Machine-learning estimates, not calculations

Within ML-estimated HSE06 hybrid DFT, a pair made of P at the Hf position and Ti at the Hf position in monoclinic HfO2 (remark: shallow levels aren't counted) is found to have a (2+/1+) thermodynamic transition level above the valence band edge of 0.41 eV.